Predictions of a model fitted to DFT for real and hypothetical materials (not first-principles results):

When Na(110) deposited on SrF2(110) (fluorite type) is calculated with ML-r2SCAN+rVV10 (remark: this method failed a lab check), the interfacial work of separation is 0.40 J/m^2.
When Rh(111) deposited on V-ended SrVO3(001) (cubic perovskite type) is calculated with ML-r2SCAN+rVV10 (remark: this method failed a lab check), the interfacial work of separation is 1.93 J/m^2.